Machine-learning estimates, not calculations

Task: estimate the ML-r2SCAN+rVV10 result for the TiSi2 (001) (Cmcm)/CdS (110) (F-43m) interface (remark: this method failed a lab check: work of separation).
Answer: ideal work of separation 0.94 J/m²

Task: estimate the ML-r2SCAN+rVV10 result for the WB (001) (I4_1/amd)/TbNiSb (110) (F-43m) interface (remark: this method failed a lab check: work of separation).
Answer: ideal work of separation 2.77 J/m²

Task: estimate the ML-r2SCAN+rVV10 result for Ti-terminated Ti5Si3 (0001) with a Pd (001) overlayer (remark: this method has passed no lab check, and failed one on pairs that react).
Answer: ideal work of separation 4.89 J/m²

Q: What does ML-r2SCAN+rVV10 give for HfC (110) with a Pd (111) overlayer (remark: this method has passed no lab check, and failed one on pairs that react)?
A: The ideal work of separation is 4.65 J/m².

Task: estimate the ML-r2SCAN+rVV10 result for the W2B (001) (I4/mcm)/AuZn (100) (Pm-3m) interface.
Answer: ideal work of separation 3.67 J/m²

Q: What does ML-r2SCAN+rVV10 give for the LaNi2 (100) (Fd-3m)/PtCoO2 (0001) (R-3m) interface?
A: The ideal work of separation is 4.88 J/m².

Task: estimate the ML-r2SCAN+rVV10 result for the LaRu2 (110) (Fd-3m)/Pt (100) (Fm-3m) interface.
Answer: ideal work of separation 4.5 J/m²

Task: estimate the ML-r2SCAN+rVV10 result for the Al4C3 (0001) (R-3m)/NaBr (100) (Fm-3m) interface.
Answer: ideal work of separation 0.33 J/m²

Q: What does ML-r2SCAN+rVV10 give for the LuIr2 (111) (Fd-3m)/Pt2Si (101) (I4/mmm) interface?
A: The ideal work of separation is 3.51 J/m².

Task: estimate the ML-r2SCAN+rVV10 result for the HfS2 (0001) (P-3m1)/PbTi3O7 (001) (P2_1/m) interface.
Answer: ideal work of separation 0.43 J/m²

Task: estimate the ML-r2SCAN+rVV10 result for the PdSe2 (001) (Pbca)/Ba3TiS5 (001) (I4/mcm) interface.
Answer: ideal work of separation 0.7 J/m²

Q: What does ML-r2SCAN+rVV10 give for the CoPt (100) (P4/mmm)/Nb3Sn (110) (Pm-3n) interface?
A: The ideal work of separation is 4.98 J/m².

Task: estimate the ML-r2SCAN+rVV10 result for Pnma La2TiO5(100) on Pm-3m ScF3(110).
Answer: ideal work of separation 1.9 J/m²

Q: What does ML-r2SCAN+rVV10 give for the NdS2 (100) (P2_1/c)/LaInO3 (001) (Pnma) interface?
A: The ideal work of separation is 1.22 J/m².

Task: estimate the ML-r2SCAN+rVV10 result for P6/mmm AlB2(10-11) on I41/amd ScVO4(100) (remark: this method failed a lab check: work of separation).
Answer: ideal work of separation 0.85 J/m²

Q: What does ML-r2SCAN+rVV10 give for the CoPt (100) (P4/mmm)/BiCuS2 (001) (Pnma) interface (remark: this method failed a lab check: work of separation)?
A: The ideal work of separation is 2.05 J/m².

Q: What does ML-r2SCAN+rVV10 give for the YGe (111) (Cmcm)/Hf2N2S (01-11) (P-3m1) interface (remark: this method failed a lab check: work of separation)?
A: The ideal work of separation is 1.2 J/m².

Q: What does ML-r2SCAN+rVV10 give for the GeSb2Te4 (0001) (R-3m)/CaUO4 (01-12) (R-3m) interface?
A: The ideal work of separation is 0.25 J/m².

Task: estimate the ML-r2SCAN+rVV10 result for Ti-terminated Ti2SnC (0001) with a Fe (110) overlayer (remark: this method has passed no lab check, and failed one on pairs that react).
Answer: ideal work of separation 4.64 J/m²

Task: estimate the ML-r2SCAN+rVV10 result for the MnAs (10-10) (P6_3/mmc)/Pt2Si (101) (I4/mmm) interface.
Answer: ideal work of separation 1.75 J/m²

Q: What does ML-r2SCAN+rVV10 give for the SmRh (111) (Pm-3m)/SiO2 (01-11) (P3_221) interface (remark: this method failed a lab check: work of separation)?
A: The ideal work of separation is 2.51 J/m².

Task: estimate the ML-r2SCAN+rVV10 result for Pm-3m NbIr3(110) on Pnma ZrGe(001).
Answer: ideal work of separation 4.12 J/m²

Q: What does ML-r2SCAN+rVV10 give for the HoS (100) (Fm-3m)/KSmS2 (10-14) (R-3m) interface (remark: this method failed a lab check: work of separation)?
A: The ideal work of separation is 0.76 J/m².

Q: What does ML-r2SCAN+rVV10 give for Li3PO4 (010) with a Ni (001) overlayer (remark: this method failed a lab check: a work of adhesion's change between two substrates)?
A: The ideal work of separation is 0.91 J/m².